ML estimates for known or invented materials (not simulated directly):

Q: What does ML-r²SCAN give for tetragonal Ni5MgZn6 [I4/mmm]?
A: The rigidity modulus is 60 GPa.

Task: estimate the ML-r2SCAN+U result for trigonal CuInMoF6 [P-3].
Answer: rigidity modulus 7.9 GPa

Task: estimate the ML-r²SCAN result for trigonal Li4MgRh [P-3m1].
Answer: rigidity modulus 13.7 GPa

Task: estimate the ML-r²SCAN result for tetragonal Ti8ZnSi2SnBi2N2 [P4mm].
Answer: rigidity modulus 42.1 GPa

Task: estimate the ML-r²SCAN result for rhombohedral LiNi3P2 [R-3m].
Answer: rigidity modulus 59 GPa

Task: estimate the ML-r²SCAN result for orthorhombic Zr2Zn3In3 [Pmmm].
Answer: rigidity modulus 62 GPa

Task: estimate the ML-r²SCAN result for trigonal BaGdIrO6 [P312].
Answer: rigidity modulus 29.1 GPa

Q: What does ML-r²SCAN give for Y4InSe3 [R-3m]?
A: The rigidity modulus is 37.2 GPa.

Task: estimate the ML-r²SCAN result for orthorhombic RuPtInIr [Amm2].
Answer: rigidity modulus 78 GPa

Task: estimate the ML-r2SCAN+U result for triclinic Ba2GaWO6 [P1].
Answer: rigidity modulus 66 GPa

Task: estimate the ML-r²SCAN result for cubic NdMo3Ni4O12 [Im-3].
Answer: rigidity modulus 90 GPa

Task: estimate the ML-r²SCAN result for Y8AsP3S4 [R-3m].
Answer: rigidity modulus 61 GPa

Task: estimate the ML-r²SCAN result for monoclinic LiB2H7 [C2].
Answer: rigidity modulus 5.5 GPa

Q: What does ML-r²SCAN give for skutterudite ThOs4P12?
A: The rigidity modulus is 136 GPa.

Task: estimate the ML-r²SCAN result for tetragonal Ce2ScRh3P4 [P-4m2].
Answer: rigidity modulus 59 GPa

Task: estimate the ML-r²SCAN result for monoclinic EuPtAg2 [C2/m].
Answer: rigidity modulus 27.8 GPa

Q: What does ML-r2SCAN+rVV10 give for CsBi2AsO6 [P21/m]?
A: The rigidity modulus is 20.2 GPa.

Task: estimate the ML-r²SCAN result for Nd11Ni4In9 [Cmmm].
Answer: rigidity modulus 31.3 GPa

Task: estimate the ML-r²SCAN result for Gd2Ni3B6 [Cmmm].
Answer: rigidity modulus 138 GPa

Task: estimate the ML-r²SCAN result for orthorhombic Zr2FeNi [Pmma].
Answer: rigidity modulus 38.1 GPa

Q: What does ML-r²SCAN give for monoclinic La2NiP [P21/m]?
A: The rigidity modulus is 26.5 GPa.

Q: What does ML-r²SCAN give for Zr2Co3Al [P63/mmc]?
A: The rigidity modulus is 62 GPa.

Q: What does ML-r²SCAN give for tetragonal AgZn2GaS4 [I-42m]?
A: The rigidity modulus is 28.1 GPa.

Q: What does ML-r²SCAN give for hexagonal W6Ge2P [P-62m]?
A: The rigidity modulus is 96 GPa.

Task: estimate the ML-r2SCAN+rVV10 result for triclinic S12H13N3O [P-1].
Answer: rigidity modulus 5.5 GPa

Task: estimate the ML-r2SCAN+rVV10 result for triclinic C12H15O2S4Sb [P-1].
Answer: rigidity modulus 5.8 GPa

Q: What does ML-r²SCAN give for Pd6CuSb [R3]?
A: The rigidity modulus is 35.9 GPa.

Task: estimate the ML-r²SCAN result for orthorhombic Sr2Ga2O5 [Ima2].
Answer: rigidity modulus 60 GPa

Task: estimate the ML-r²SCAN result for TiLa2Th4 [Immm].
Answer: rigidity modulus 27.2 GPa

Task: estimate the ML-r2SCAN+rVV10 result for tetragonal AgCd2InS4 [I-42m].
Answer: rigidity modulus 14.7 GPa

Q: What does ML-r²SCAN give for tetragonal MgAl2SiSb4 [I-4]?
A: The rigidity modulus is 26.9 GPa.

Task: estimate the ML-r²SCAN result for orthorhombic YIr3Si2 [Imma].
Answer: rigidity modulus 117 GPa